# Values estimated by a neural network for possibly hypothetical materials (not first-principles results)

With ML-hybrid DFT (HSE06), we obtain for an O atom occupying a F lattice site in cubic perovskite rubidium strontium fluoride (remark: further charges may be stable) a trap level Et − Ev (0/+) of 1.74 eV.